Learned estimates of DFT results (not simulated directly)

Formula  Space group  Method  Remark  top zone-centre optical mode [cm^-1]
Fr2YbF6  P-62m  ML-r²SCAN  without LO-TO splitting  410
Ba3CaTiMoO9  P3m1  ML-r2SCANh  without LO-TO splitting  839
Ga<sub>2</sub>Ba<sub>3</sub>O<sub>6</sub>  I4/mmm, no. 139  ML-HSE06  without LO-TO splitting  590
Sc<sub>5</sub>RbSe<sub>8</sub>  C2/m, no. 12  ML-r2SCAN+rVV10  without LO-TO splitting  310